# Machine-learning estimates (not simulated directly)

We ran ML-r2SCAN on orthorhombic Ru₂Mo (space group Immm) and found that its CIE L* is 85.8.
We ran ML-r2SCAN on trigonal In₂Fe₂CaBa (space group P3̄m1) and found that its CIE L* is 76.6.
When monoclinic Sn₉Ni₁₃ (space group C2/m) is calculated with ML-r2SCAN, the CIE L* is 75.6.
We ran ML-r2SCAN on tetragonal ZnBaSr₂ (space group I4/mmm) and found that its CIE L* is 82.7.
We ran ML-r²SCAN+rVV10 on rhombohedral As₈PTe₄S₃ (space group R3̄m) and found that its CIE L* is 85.5.
When monoclinic Pt₁₂Pd₂Ni₅Mn (space group C2/m) is calculated with ML-r2SCAN, the CIE L* is 86.2.
We ran ML-r2SCAN on hexagonal Ga₅Ba₅Si (space group P6̄m2) and found that its CIE L* is 76.2.
We ran ML-r2SCAN on orthorhombic Bi₉Nb₆Zr₃₀Cs₉As₄ (space group Amm2) and found that its CIE L* is 74.3.
When orthorhombic Sn₃Sr₃La₂ (space group Pmmm) is calculated with ML-r²SCAN+rVV10, the CIE L* is 75.0.
We ran ML-r2SCAN on rhombohedral Ba₃RhY₂ (space group R3̄m) and found that its CIE L* is 73.9.
When orthorhombic GaNiCo₄ (space group Cmmm) is calculated with ML-r2SCAN, the CIE L* is 82.4.
When hexagonal SnAgSc₄C₂ (space group P6̄m2) is calculated with ML-r2SCAN, the CIE L* is 76.6.
When Al6Si2B (space group P-62m) is calculated with ML-r2SCAN, the CIE L* is 88.3.
When tetragonal Pd₂ZrSi₅ (space group I4/mmm) is calculated with ML-r2SCAN, the CIE L* is 80.2.
When hexagonal SnMn₃Ta₂Mg₄₅Y₃ (space group P6₃/mmc) is calculated with ML-r2SCAN, the CIE L* is 88.2.
When rhombohedral AgRh₃ (space group R3̄m) is calculated with ML-r2SCAN, the CIE L* is 89.8.
When Pt2PdGa (space group I4/mmm) is calculated with ML-r2SCAN, the CIE L* is 82.5.
We ran ML-r2SCAN on cubic GaLaCo₂ (space group Fm3̄m) and found that its CIE L* is 79.3.
We ran ML-r2SCAN on RhIn2 (space group Fm-3m) and found that its CIE L* is 76.4.
We ran ML-r²SCAN+rVV10 on rhombohedral SnAgUTe₃S (space group R3̄m) and found that its CIE L* is 68.1.
We ran ML-r2SCAN on Zr6ON5 (space group Cmc21) and found that its CIE L* is 89.7.
When Sc2RhCuIn4 (space group Amm2) is calculated with ML-r2SCAN, the CIE L* is 76.7.
We ran ML-r2SCAN on orthorhombic Ca₁₀Ag₂SbPd₇ (space group Immm) and found that its CIE L* is 81.8.
When PdRu3Sb2 (space group C2/m) is calculated with ML-r2SCAN, the CIE L* is 78.2.